Ge$_9$S$_6$Se$_{56}$Te$_{29}$ glass was studied in ML-r2SCAN+D3 (remark: a learned potential made the glass), where its E$_{form}$ equals 0.00 eV atom⁻¹.
Within ML-r2SCAN meta-GGA, amorphous As88Al8La4 oxynitride with 39% N (remark: a learned potential made the glass) is found to have an E$_{form}$ of -1.35 eV atom⁻¹.
Within ML-r2SCAN meta-GGA, Si$_{0.73}$Mg$_{0.17}$Sc$_{0.1}$O$_x$N$_y$ glass (N/(N+O) = 0.21) (remark: a learned potential made the glass) is found to have an E$_{form}$ of -2.54 eV atom⁻¹.
Si$_{0.96}$Sc$_{0.04}$O$_{1.98}$ glass was studied in ML-r2SCAN meta-GGA (remark: a learned potential made the glass), where its E$_{form}$ equals -2.94 eV atom⁻¹.
Within ML-r2SCAN meta-GGA, amorphous Sn69Sc24Y7 oxide (remark: a learned potential made the glass) is found to have an E$_{form}$ of -2.33 eV atom⁻¹.
Within ML-r2SCAN+D3, amorphous As10Ga6Te84 (remark: a learned potential made the glass) is found to have an E$_{form}$ of 0.07 eV atom⁻¹.
Al$_{0.62}$Si$_{0.3}$La$_{0.08}$O$_x$N$_y$ glass (N/(N+O) = 0.16) was studied in ML-r2SCAN meta-GGA (remark: a learned potential made the glass), where its E$_{form}$ equals -2.78 eV atom⁻¹.
Within ML-r2SCAN+D3, Ge$_{26}$Se$_{74}$ glass (remark: a learned potential made the glass) is found to have an E$_{form}$ of -0.13 eV atom⁻¹.